# Values estimated by a neural network (not first-principles results)

compound; symmetry; system; theory; surface energy [J/m²]
Sc2RuSi2; C2/m, no. 12; (001)-oriented surface; ML-r2SCAN; 1.6
Ca8Ce4Mg3Al9In9Sn3; C2/m, no. 12; (100)-oriented surface; ML-r2SCAN; 0.8
SrAg10Cu2; Fmmm, no. 69; (012)-oriented surface; ML-r2SCAN; 1.0
Al8Ir; I4/mmm, no. 139; (210)-oriented surface; ML-r2SCAN; 1.1